Estimated by a model fitted to DFT

Within ML-predicted r2SCAN+rVV10, CsCl-type NdCd(110) on a cubic ZrN(100) substrate is found to have a work of separation of 1.78 J/m².
cubic YSb(100) on a trigonal Te(10$\bar{1}$0) substrate was studied in ML-predicted r2SCAN+rVV10 (remark: this method failed a lab check: work of separation), where its work of separation equals 0.57 J/m².